Task: estimate the ML-r²SCAN+rVV10 result for Bi₂Te₂Se(0001) (#166) (from the bulk band edges).
Answer: ionization energy 5.2 eV